Within ML-r²SCAN, the Hf2Te3(001) surface (C2/m, no. 12) is found to have a surface energy of 0.3 J/m2.

the InGe2PSe5(11-20) surface (P3m1, no. 156) was studied in ML-r²SCAN+rVV10, where its surface energy equals 0.4 J/m2.

The (110) surface of AlAsO4 (Pbcn) was studied in ML-r²SCAN, where its surface energy equals 1.2 J/m2.

the Sr2WN3(1-10) surface (P-1, no. 2) was studied in ML-r²SCAN, where its surface energy equals 0.9 J/m2.